Approximate values from a learned model for possibly hypothetical materials.

[ML-r2SCANh] CaEu(OH)2Br2 (space group Pna21): predicted E_gap = 2.13 eV
[ML-r2SCAN+rVV10] TaScLa4SiSO5 (space group Pm): predicted E_gap = 0.00 eV
[ML-DFT (r2SCAN)] Pa2Rb2O5F2 (space group I4/mmm): electronic contribution to the dielectric constant = 3.20
[ML-DFT (r2SCAN)] largely disordered NiY/a-ZrO2, interfacial oxygen 4.5 nm⁻² (remark: a learned potential made the glass): ideal work of separation with unrelaxed surfaces = 4.21 J m⁻²
[ML-DFT (r2SCAN)] Zn16PdDy2 (space group R3m): plasma frequency = 3.88 eV
[ML-hybrid DFT (HSE06)] BiF5 (space group I4/m), Te at the Bi position (remark: further charges may be stable): (+/0) CTL above the VBM = 2.84 eV
[ML-r2SCAN with hybrid band edges] a-Ba0.5Nb0.5O1.27N0.32/ML WSe2 stack (remark: a learned potential made the glass; this method failed a lab check): conduction band offset (barrier for electrons) = 2.01 eV
[ML-hybrid DFT (HSE06)] InCdAgS3 (space group C222): predicted E_gap = 1.51 eV
[ML-r2SCAN+rVV10 with HSE06 band edges] InF3(01-12) [R-3c]/BaTiO3(110) [P4mm] interface: valence band offset ΔE_v (positive if lower in the substrate) = -3.44 eV
[ML-DFT (r2SCAN)] amorphous Si–Mg–O–N (29.4 at.% Si, 10.3 at.% Mg, 42.8 at.% O and 17.5 at.% N) (remark: a learned potential made the glass): predicted energy gap including band tails = 3.51 eV
[ML-r2SCAN+rVV10] Sr3ZrGe2W3O18 (space group P-3m1): bulk modulus K = 98 GPa
[ML-DFT (r2SCAN)] CaTiSe2 (space group P-3m1): bulk modulus K = 65 GPa
[ML-DFT (r2SCAN)] Ni5AlUCa2 (space group R3): shear modulus G = 37.1 GPa
[ML-r2SCAN+rVV10] Sb2Te3(0001) [R-3m] covered by AuSn(10-10) [P63/mmc] (remark: this method failed a lab check): work of separation W_sep = 0.47 J m⁻²
[ML-r2SCAN+rVV10] C23H22O5 (space group P1): electron band mass = 10.4 m_e
[ML-DFT (r2SCAN)] PtCrLaN3O3(100) slab (space group I-4): surface energy = 0.54 J m⁻²
[ML-r2SCAN+rVV10] Si30Ni4Te3 (space group Cmmm): bulk modulus K = 86 GPa
[ML-r2SCAN+rVV10 with HSE06 band edges] Pd(001)/Sn-terminated orthorhombic perovskite-structured SrSnO3(010) interface: electron Schottky barrier = 1.50 eV
[ML-r2SCAN+rVV10] AlN(10-10) [P63mc] covered by ScB2(10-11) [P6/mmm] (remark: this method failed a lab check): work of separation W_sep = 2.28 J m⁻²
[ML-r2SCAN with HSE06 band edges] AlN (space group P42/mnm), Cr at the Al position (remark: further charges may be stable): (+/0) CTL above the VBM = 2.80 eV
[ML-hybrid DFT (HSE06)] RbSiAuC3(001) slab (space group Cm), from the bulk band edges: ionization potential (IP) = 2.58 eV
[ML-r2SCAN+rVV10] Ti2Cr2Mo2Se2O13 (space group P-1): predicted E_gap = 0.74 eV
[ML-r2SCAN+rVV10] ThNCl (space group R-3m): electron band mass = 1.21 m_e
[ML-r2SCAN+rVV10 and PBEsol+U] FeGa2S4 (space group P-3m1): static dielectric constant ε_0 = 10.2
[ML-r2SCAN+rVV10] C10H10AuNF3S (space group P-1): electron band mass = 3.6 m_e
[ML-r2SCAN, quasi-harmonic to first order] ordered Rb1.5K0.5ZnFeF6 (space group R3m): average linear CTE at 300 K (r2SCAN) = 22.9 ppm/°C
[ML-DFT (r2SCAN)] KNiRb2O4 (space group P1): electron band mass = 18.8 m_e
[ML-DFT (r2SCAN)] Zn6AgBa (space group P4/mmm): bulk modulus K = 58 GPa
[ML-r2SCAN+rVV10] C12H14O4Zn (space group Cc): electron band mass = 5.7 m_e
[ML-DFT (r2SCAN)] Sn on amorphous ZrO2 (remark: a learned potential made the glass): ideal work of separation with unrelaxed surfaces = 0.48 J m⁻²
[ML-r2SCAN+rVV10 with HSE06 band edges] RuAl2(001) [Fddd]/TiO2(101) [P42/mnm] interface: valence band offset ΔE_v (positive if lower in the substrate) = 3.07 eV
[ML-r2SCAN+rVV10] AcSc14CuBiTe15 (space group Cmcm), (041) surface: surface energy = 0.74 J m⁻²